ML estimates for known or invented materials

| formula | symmetry | case | method | remark | result |
|---|---|---|---|---|---|
| orthorhombic Ho$_{3}$GaAs$_{4}$O$_{16}$ | Cmcm | - | ML-r²SCAN | - | ε$_{∞}$ (r2SCAN) 3.36 |
| orthorhombic K$_{4}$Ag$_{2}$AsP | Cmcm | - | ML-HSE | - | high-frequency relative permittivity 5.94 |
| trigonal Sr$_{24}$Zr$_{2}$Sn$_{3}$Ge$_{2}$O$_{38}$ | P$\bar{3}$1m | - | ML-r2SCANh | - | heat of formation -2.87 eV/atom |
| orthorhombic TaSi$_{2}$ (tantalum disilicide) | Fddd | silicon interstitial migration, path: the easiest | ML-r2SCAN on a learned potential's paths | - | migration energy 0.38 eV |
| 1L Sb$_{2}$Te$_{3}$ contacted by Pt$_{3}$Sn (111) | - | - | ML-r2SCAN+rVV10 | - | unrelaxed work of adhesion 1.30 J m⁻² |
| non-crystalline Ta–P–Se (34 at.% Ta, 15 at.% P and 51 at.% Se) | - | - | ML-r2SCAN+rVV10 | a learned potential made the glass | elastic modulus 54 GPa |
| rhombohedral FePd (iron palladium) | R$\bar{3}$m | (01$\bar{1}$2) facet | an ML model of the study of adsorption in HSE06 (starting from r2SCAN's structures) | - | ΔE$_{ads}$(NH$_{3}$) at the HSE06 level -0.75 eV |
| GaP–InP heterointerface on AlAs$_{0.125}$Sb$_{0.875}$(001) | - | - | ML-HSE06+SOC | this method failed a lab check | VBO (first layer − the second layer) 0.40 eV |
| tetragonal Mg$_{4}$TeS$_{3}$ | I$\bar{4}$2m | - | ML-r2SCAN+rVV10 | - | B$_{0}$ 54 GPa |
| tetragonal ScPt$_{4}$Zn$_{3}$ | P4/mmm | - | ML-GGA-PBEsol | - | room-temperature resistivity 7.0 μΩ-cm |
| 1L h-BN contacted by VS$_{2}$ | - | - | ML-r2SCAN+rVV10 with HSE06 band edges | this method failed a lab check | Schottky barrier height for electrons 3.99 eV |
| BaAc2S4 | Pbcm | at 300 K | ML-r²SCAN | - | k$_{L}$ (no isotope scattering) 1.76 W/m·K |
| non-crystalline calcium silicon aluminum oxide (Si/(Ca+Si+Al) = 0.36, Al/(Ca+Si+Al) = 0.24) | - | - | ML-r2SCAN+rVV10 | a learned potential made the glass | elastic modulus 79 GPa |
| non-crystalline As–Sb–Se (14 at.% As, 13 at.% Sb and 73 at.% Se) | - | - | ML-HSE | a learned potential made the glass | predicted gap without tail states 1.78 eV |
| Ba4Ra2Ni6O15 | Pca21 | - | ML-r2SCAN+U and HSE06 | - | static k value 14.8 |
| VGe$_{2}$/SiGe (001) contact | - | - | ML-r2SCAN with HSE06 band edges | this method failed a lab check | Schottky barrier height for electrons 0.72 eV |
| monolayer PtTe2 on Td-WTe2 | - | - | ML-r2SCAN+rVV10 | - | unrelaxed work of adhesion 0.27 J m⁻² |
| tetragonal Rb$_{4}$HgCdSn$_{2}$ | P4$_{2}$/m | - | an ML model of an optimally tuned hybrid with spin-orbit coupling | - | predicted band gap 0.97 eV |
| orthorhombic BaLaAl$_{3}$O$_{7}$ | Cmm2 | - | ML-r²SCAN | - | static k value 10.7 |
| tetragonal Ga$_{2}$Te$_{5}$ (101)/cubic ZnAl$_{2}$O$_{4}$ (100) junction | - | - | ML-r2SCAN+rVV10 with HSE06 band edges | - | VBO (film − the substrate) 3.22 eV |
| In$_{0.5}$Ga$_{0.5}$As–In$_{0.3125}$Ga$_{0.6875}$P heterointerface on GaAs(001) | - | - | ML-HSE06+SOC | this method failed a lab check | CBO (second layer − the first layer) 0.61 eV |
| Sc2ZrO5 | Cc | Zr vacancy, in the growth that favours it most | ML-r2SCAN with HSE06 band edges | further charges may be stable | defect formation enthalpy with the Fermi energy at midgap 2.98 eV |
| triclinic Mg$_{5}$Se$_{4}$S | P$\bar{1}$ | - | ML-r2SCAN and r2SCAN+rVV10 | - | high-frequency relative permittivity 5.60 |
| rhombohedral BiAgO$_{2}$ | R$\bar{3}$m | - | ML-r²SCAN | - | isotope-pure κ$_{ph}$ at T = 300 K, averaged over directions (BTE, r2SCAN) 4.6 W/m·K |